Crystal & Symmetry & System & Method & Remark & Result \\
\hline
BeGa2SnN4 & I-42m & - & ML-r2SCAN meta-GGA & - & direction-averaged phonon thermal conductivity of the isotopically pure crystal at 300 K from the Boltzmann transport equation with r2SCAN 58 W/m-K \\
Cr2 In1 Li6 O13 Os1 Sr2 & Pc & - & ML-HSE06 hybrid DFT & - & predicted energy band gap 2.03 eV \\
MnAl$_2$Zn$_5$ intermetallic & Immm & - & ML-r2SCAN meta-GGA & - & shear modulus 41.0 GPa \\
largely disordered CrLu electrode on HfO$_2$ & - & - & ML-r2SCAN meta-GGA & a learned potential made the glass & unrelaxed W$_{sep}$ 4.31 J m-2 \\
Mo$_8$P$_5$/CdS(10$\bar{1}$0) stack & - & - & ML-r²SCAN with HSE06 band edges & this method failed a lab check & n-SBH 0.26 eV \\
Na$_2$CoAgH$_6$ (sodium cobalt silver hydride) & P$\bar{3}$m1 & - & ML-r2SCAN meta-GGA & - & formation energy per atom -0.17 eV per atom \\
melt-quenched amorphous Na$_{0.44}$Zr$_{0.35}$Mg$_{0.21}$O$_{1.13}$ & - & - & ML-r²SCAN+rVV10 & a learned potential made the glass & E-modulus 80 GPa \\
(310) As1 S3 Sc1 surface & Pnma & - & ML-r2SCAN meta-GGA & - & ionization potential (IP) 5.84 eV \\
CsAlSn$_4$Ge (cesium aluminum tin germanide) & I$\bar{4}$m2 & (112) face & ML-r2SCAN meta-GGA & - & E$_{surf}$ 0.49 J m-2 \\
amorphous Mo57Ni18B16Ge9 & - & - & ML-r2SCAN meta-GGA & a learned potential made the glass & formation energy relative to the pure elements 0.04 eV per atom \\
Y$_3$GaO$_6$ (yttrium gallium oxide) & Cmc2$_1$ & N-on-O substitution & ML-HSE06 hybrid DFT & further charges may be stable & ε(0/−1) − E$_v$ 2.12 eV \\
film of Ba(110) on LaScO$_3$(010) (orthorhombic perovskite structure) & - & - & ML-r²SCAN+rVV10 with HSE06 band edges & - & n-SBH 1.63 eV \\
Ba3Ru4O12 & Im-3m & (211) surface & ML-r2SCAN meta-GGA & - & E$_{surf}$ 0.99 J m-2 \\
Ge1 S2 & Fdd2 & - & ML-r²SCAN and r²SCAN+rVV10 & - & total (electronic + ionic) dielectric constant 7.2 \\
ScIr/6H-SiC(0001) stack & - & - & ML-r2SCAN meta-GGA & - & areal energy density of the interface 1.69 J m-2 \\
RbSeO2Cl & P21/m & neutral O vacancy, O-rich & ML-r2SCAN meta-GGA & - & E$_f$ 1.62 eV \\
melt-quenched amorphous Ge$_{0.44}$Sb$_{0.05}$Se$_{0.51}$ & - & - & ML-r²SCAN+D3 & a learned potential made the glass & energy of formation (E$_{form}$) -0.13 eV per atom \\
ordered CdTe$_{0.8}$S$_{0.2}$ & R3m & vanadium-on-S substitution & an ML model of the study of a defect (r²SCAN+rVV10, against HSE06's band edges) & further charges may be stable & formation energy of the defect with the Fermi level at mid-gap, under growth conditions that favour it 2.05 eV \\
Hf$_2$ZrRu$_3$ intermetallic & P4/mmm & - & ML-r²SCAN, quasi-harmonic to first order & - & average linear CTE at 300 K (r2SCAN) 6.4 10⁻⁶/K \\
Al1 N9 Si2 W2 Zn2 & P1 & N-on-Zn antisite & ML-HSE06 hybrid DFT & further charges may be stable & ε(0/−1) − E$_v$ 2.03 eV \\
PtAuZn$_4$ intermetallic & C2/m & Zn and Pt on each other's sites, charge: 0 & ML-r2SCAN meta-GGA & - & formation energy of a close antisite pair 0.49 eV \\
IrP3 & Im-3 & As on P's site, in the growth that favours it most & ML-r²SCAN with HSE06 band edges & further charges may be stable & defect formation energy at mid-gap 0.13 eV \\
melt-quenched amorphous Si$_{0.8}$Y$_{0.2}$O$_{1.9}$ & - & - & ML-r²SCAN+rVV10 & a learned potential made the glass & ρ 2.85 g/cm3 \\
a-Mo$_{0.59}$Ti$_{0.05}$W$_{0.03}$B$_{0.33}$ & - & - & ML-r2SCAN meta-GGA & a learned potential made the glass; the modulus is about 15% above a fully relaxed glass's & E-modulus 247 GPa \\
InGaRhS4 & Imma & - & ML-r2SCAN meta-GGA & - & bare plasma frequency ω$_{pl}$ 2.29 eV \\
YGa/GaN(000$\bar{1}$) stack & - & - & ML-r²SCAN with HSE06 band edges & this method failed a lab check & n-SBH 0.66 eV \\
Cd1 Mg2 Po2 Te1 & Cmc2$_1$ & - & ML-HSE06, on the structure from B3LYP & - & high-frequency dielectric constant (HSE06) 6.49 \\
Ni$_{11}$Au$_6$Si (nickel gold silicide) & P$\bar{3}$ & - & ML-r2SCAN meta-GGA & - & formation energy per atom 0.02 eV per atom \\
film of CuZn(110) on LiGaO$_2$(100) (β-NaFeO2 structure) & - & - & ML-r²SCAN+rVV10 & this method failed a lab check & interface separation energy 1.58 J m-2 \\
SrTiO$_3$(100) [Pm$\bar{3}$m] covered by Zr$_5$Ge$_3$(10$\bar{1}$0) [P6$_3$/mcm] & - & - & ML-r²SCAN+rVV10 & this method failed a lab check & work of separation per unit area 2.82 J m-2 \\
RhAgZn intermetallic & Cmcm & - & ML-r2SCAN meta-GGA & - & resistivity ρ at 300 K 9.4 μΩ·cm \\
Ag2 Hf3 Pt2 Re2 Sr2 & Cm & - & ML-r2SCAN meta-GGA & - & formation energy per atom -0.45 eV per atom \\